Crystal & Symmetry & System & Method & Remark & Result \\
\hline
monoclinic VNpO$_5$ & C2/c & - & ML-r2SCAN meta-GGA & - & CBM effective mass 3.1 m0 \\
CoIr deposited on amorphous SiO$_2$ & - & - & ML-r2SCAN meta-GGA & a learned potential made the glass & rigid work of separation 0.77 J/m² \\
amorphous Ag14Ga19Se67 & - & - & ML-r2SCAN+rVV10 & a learned potential made the glass & E$_{form}$ -0.24 eV/atom \\
(211)-oriented tetragonal In$_{14}$AgMg surface & P4/mmm & - & ML-r2SCAN meta-GGA & - & CO adsorption energy using the regularized-restored SCAN (r²SCAN) functional -0.42 eV \\
tetragonal Si$_3$Ge(110) [diamond structure (100)] on top of trigonal SrMg$_2$Bi$_2$(0001), coincidence cell 2 & - & - & ML-r2SCAN+rVV10 with HSE06 band edges & - & VBO (Si$_3$Ge − SrMg$_2$Bi$_2$) -0.44 eV \\
monoclinic LiAs$_3$O$_8$ & P2$_1$/c & - & ML-r2SCAN meta-GGA & - & average linear thermal expansion coefficient at 300 K 8.5 ppm/K \\
amorphous GaHoO$_3$/SiGe insulator-semiconductor interface & - & - & ML-r2SCAN with hybrid band edges & a learned potential made the glass; this method failed a lab check; 4f levels left out & electron injection barrier 1.10 eV \\
Pb$_{85}$Ge$_{15}$ metallic glass (at.%) & - & - & ML-r2SCAN with HSE06's shift & a learned potential made the glass; this method failed a lab check & estimated E$_g$ (Tauc) 1.05 eV \\
Na2TiSO6 & R3 & neutral O vacancy, O-rich & ML-HSE06 hybrid DFT & - & formation energy 2.63 eV \\
rhombohedral Sc$_2$S$_3$ & R$\bar{3}$c & - & ML-HSE06 hybrid DFT & - & estimated energy gap 2.65 eV \\
(010)-oriented monoclinic Ca$_3$In$_2$Sb$_4$O$_{16}$ surface & P2$_1$/c & - & ML-r2SCAN meta-GGA & - & surface energy σ 1.37 J/m² \\
C2H7O2N3 & P-1 & O and H on each other's sites, charge: 0 & ML-r2SCAN meta-GGA & - & energy required to interchange two atoms on nearby lattice sites 1.40 eV \\
NdAlBi$_{2}$ & P6/mmm, No. 191 & - & ML-r2SCAN+rVV10 & - & bulk elastic modulus 57 GPa \\
K6ScZr4Te10 & R3m & (0001) surface & ML-r2SCAN+rVV10 & - & surface energy σ 0.41 J/m² \\
YTaO$_4$(010) covered by Cu(001) & - & - & ML-r2SCAN+rVV10 with HSE06 band edges & - & electron injection barrier 1.03 eV \\
Sc2ZrO5 & P-1 & O vacancy & ML-HSE06 hybrid DFT & further charges may be stable & trap level E$_t$ − E$_v$ (+/0) 4.25 eV \\